According to ML-r2SCAN, CaPd2SnO6 (Amm2) has a hole polaron binding energy of 62 meV.

At the ML-r2SCAN level, Cu2CdGeTe2S2 (C2/c) shows a hole polaron binding energy of 8 meV.

According to ML-r2SCAN, Ag2GeTeS2 (Imm2) has a hole polaron binding energy of 12 meV.

At the ML-r2SCAN+rVV10 and r2SCAN level, Lu2NiSe4 (Fd-3m) shows a hole polaron binding energy of 23 meV.

At the ML-r2SCAN level, CuErO2 (I-42d) shows a hole polaron binding energy of 257 meV.

According to ML-r2SCAN, bismuth mononitride (BiN) (Fm-3m) has a hole polaron binding energy of 25 meV.

At the ML-r2SCAN+rVV10 and r2SCAN level, Cs3P2Cl9 (P-3m1) shows a hole polaron binding energy of 118 meV.

At the ML-r2SCAN+rVV10 and r2SCAN level, LaAgSnS3 (P21/m) shows a hole polaron binding energy of 52 meV.